Q: What does ML-r2SCAN+rVV10 give for Sc2Ni3CdSb3 (#44)?
A: The shear modulus μ is 58 GPa.